{"compound": "Ba2Sr2BeO5", "space_group": "I-4", "method": "ML-r2SCAN+rVV10", "estimated electronic band gap [eV]": 3.47}
{"compound": "Mg2TiZn4In2Ga6Mo6", "space_group": "P4mm", "method": "ML-r2SCAN meta-GGA", "estimated electronic band gap [eV]": 0.00}
{"compound": "Mg2Sc9Si3Rh11", "space_group": "P3m1", "method": "ML-r2SCAN meta-GGA", "estimated electronic band gap [eV]": 0.00}
{"compound": "NbSi", "space_group": "C2/c", "method": "ML-r2SCAN meta-GGA", "estimated electronic band gap [eV]": 0.00}